Estimates, from a fitted model

Columns: ML-estimated band gap E_g [eV]; ML-estimated heat of formation [eV/atom]; ML-estimated volume per atom [Å³]; ML-estimated Debye temperature [K]
Ag<sub>2</sub>ZrF<sub>2</sub>(SO<sub>3</sub>)<sub>2</sub> | 3.53, -1.82, 14.17, 246
Ge<sub>0.6</sub>Ca<sub>0.4</sub>Te (Fm-3m, #225) | 0.91, -0.74, 29.1, 217
RbInTe<sub>2</sub> | 1.88, -0.81, 36.9, 141
Na<sub>0.5</sub>Li<sub>0.5</sub>BTe<sub>2</sub> | 1.95, -0.33, 25.5, 166
KCu2Cl3 | 3.98, -1.22, 23.7, 178
Ba0.75Ca0.25F2 | 10.36, -4.20, 17.66, 315
Zr0.8Nb0.2O2 | 2.50, -3.57, 11.29, 525
ZnTa2S6 | 1.08, -1.02, 20.6, 235
NdSmS<sub>3</sub> | 2.17, -2.35, 23.2, 286
La<sub>2</sub>V<sub>0.97</sub>P<sub>0.03</sub>NiO<sub>6</sub> | 0.50, -2.99, 11.93, 413
KFe<sub>2</sub>I<sub>3</sub>O<sub>13</sub> | 2.12, -0.83, 14.97, 288
K<sub>2</sub>Ta<sub>2</sub>Al<sub>2</sub>PbO<sub>10</sub> | 3.93, -2.85, 13.42, 414
Cd<sub>0.88</sub>Cu<sub>0.12</sub>S | 1.95, -0.70, 23.5, 224
PbTi<sub>0.97</sub>Ir<sub>0.03</sub>O<sub>3</sub> | 3.49, -2.48, 12.89, 313
Hf<sub>0.8</sub>Ge<sub>0.2</sub>Se<sub>3</sub> | 1.08, -1.01, 24.3, 196
Ba<sub>0.001</sub>Zn<sub>0.999</sub>O | 3.27, -1.82, 12.07, 424
CuTi1.52Fe0.48S4 | 0.39, -1.11, 17.83, 358
Sn<sub>0.98</sub>Si<sub>0.02</sub>SSe (P3m1, #156) | 1.55, -0.47, 24.3, 201
Rb<sub>2</sub>Ca(SeO<sub>3</sub>)<sub>2</sub> | 5.25, -1.89, 17.46, 283
GaCuInSe<sub>0.04</sub>S<sub>3.46</sub> | 1.93, -0.74, 21.3, 287
Dy2Mo3O12 | 3.49, -2.61, 15.21, 319
Co<sub>0.78</sub>Ni<sub>0.22</sub>SiO<sub>3</sub> | 3.87, -2.40, 10.67, 588
Si0.99H0.01 | 1.14, -0.06, 20.0, 613
Gd<sub>3</sub>Mo(BrO<sub>2</sub>)<sub>3</sub> | 2.82, -2.87, 17.20, 263